crystal & symmetry & case & theory & remark & result \\
\hline
W$_{2}$MoZn & P4/nmm, No. 129 & - & ML-r²SCAN & - & shear modulus 113 GPa \\
CdCo2Sn4Te3Se7S & P1 & - & ML-HSE06+D3 & - & formation energy -0.33 eV per atom \\
GdAlH$_{6}$ & R$\bar{3}$m, No. 166 & neutral missing Al atom, under aluminum-rich conditions & ML-r²SCAN & - & formation energy 4.26 eV \\
a-SiO$_{2}$/a-HfO$_{2}$ (oxide layer: 75% Zr + 25% Nd) & - & - & ML-r²SCAN & a learned potential made the glass; this method failed a lab check; the HfO2 is largely crystalline & threshold shift -0.225 V \\
Ti$_{3}$MoZn(100) surface & I4mm, No. 107 & - & ML-r²SCAN & - & work function 3.74 eV \\
Sr$_{6}$Si$_{2}$SbNF$_{5}$ & P$\bar{3}$m1, No. 164 & - & ML-r²SCAN+rVV10 & - & hole mass 1.06 m_e \\
VNi$_{2}$Ga on 6H-SiC(000$\bar{1}$) & - & - & ML-r²SCAN with HSE06 band edges & this method failed a lab check & electron barrier 1.06 eV \\
(SiO$_{2}$)$_{0.573}$(MgO)$_{0.385}$(P$_{2}$O$_{5}$)$_{0.042}$ glass & - & - & ML-r²SCAN with HSE06's shift & a learned potential made the glass; this method failed a lab check & predicted Tauc gap 6.32 eV \\
SrCa$_{2}$Si$_{2}$Sn$_{2}$ & R$\bar{3}$m, No. 166 & - & ML-r²SCAN & - & shear modulus 25.3 GPa \\
Y$_{0.53}$Si$_{0.47}$O$_{1.24}$N$_{0.33}$ glass & - & - & ML-r²SCAN & a learned potential made the glass & predicted gap with tail states 3.66 eV \\
film of trigonal Sb$_{2}$Te(0001) on cubic LaSn$_{3}$(111) & - & - & ML-r²SCAN+rVV10 & this method failed a lab check & work of separation 0.68 J/m² \\
Sc$_{2}$WO$_{6}$ & P2/c, No. 13 & - & ML-r²SCAN & without LO-TO splitting & highest zone-center phonon 869 cm⁻¹ \\
Sr$_{2}$CuFeO$_{3}$Se & P1, No. 1 & - & ML-r²SCAN & - & electron effective mass 21.9 electron masses \\
In$_{x}$Al$_{1-x}$Sb (x = 0.125)/In$_{0.1875}$Ga$_{0.8125}$As$_{0.9375}$Sb$_{0.0625}$ heterojunction on a (001) GaSb substrate & - & - & ML-HSE06 + SOC & this method failed a lab check & electron barrier from the first layer into the second -1.26 eV \\
LiCa2PuO6 & P21/c & Ca migration by the vacancy mechanism, charge: 2, path: the easiest & ML-r²SCAN on a learned potential's paths & - & migration barrier 1.59 eV \\
La$_{3}$Sr$_{2}$Pt$_{2}$ & C2/m, No. 12 & - & ML-r²SCAN & - & shear modulus 15.6 GPa \\
CsFe$_{2}$P$_{4}$(201) surface & Pnma, No. 62 & - & ML-RPBE & - & adsorption energy of OH by RPBE -0.42 eV \\
Mg$_{2}$La on InAs(100) & - & - & ML-r²SCAN & - & interface energy -1.55 J/m² \\
CsCaSn$_{2}$ & I23, No. 197 & - & ML-r²SCAN & - & shear modulus 9.5 GPa \\
CaHg2Te3 & Imm2 & (010) surface & ML-r²SCAN+rVV10 & - & ionization energy 5.70 eV \\
Mg2Sn3O8 & P63mc & Sn vacancy & ML-HSE & further charges may be stable & transition level above valence band (0/-1) 2.29 eV \\
CuCoAl & P3m1 & - & ML-r²SCAN, quasi-harmonic to first order & - & mean linear thermal expansion at 300 K by r2SCAN 13.3 10⁻⁶/K \\
CaAuGa & Pnma & Au and Ga on each other's sites, charge: 0 & ML-r²SCAN & - & energy to exchange two nearby atoms 0.33 eV \\
distrontium divanadate (Sr$_{2}$V$_{2}$O$_{7}$) & R$\bar{3}$m, No. 166 & (0001) face, from the bulk band edges & ML-r²SCAN & - & ionization energy 5.39 eV \\
Al(001) in contact with BaO(110) (rock salt type) & - & - & ML-r²SCAN+rVV10 & this method failed a lab check & work of separation 1.51 J/m² \\
CuZn(110) in contact with SnO$_{2}$(100) (rutile type) & - & - & ML-r²SCAN+rVV10 with HSE06 band edges & - & electron barrier -0.40 eV \\
NaSbO3/YScO3 on NdScO3(001) & - & - & an ML model of a dielectric-dependent hybrid + SOC & this method failed a lab check & electron barrier from the first layer into the second 3.95 eV \\
InHfTaO6 & P-31c & - & ML-r²SCAN & - & hole mass 2.77 m_e \\
Nd$_{4}$N$_{2}$Te$_{3}$(001) surface & Pnma, No. 62 & from the bulk band edges & ML-HSE & 4f levels left out & ionization energy 4.82 eV \\
largely disordered ReSc–amorphous HfO$_{2}$ interface & - & - & ML-r²SCAN & a learned potential made the glass & unrelaxed work of separation 4.55 J/m² \\
ZnAl2Se2S2 & Pm & - & ML-r²SCAN+D4 & - & bulk modulus 43.9 GPa \\
Ge dissolved in Cu at 900 K & - & - & ML-r²SCAN & - & free energy of segregation to grain boundaries -0.37 eV \\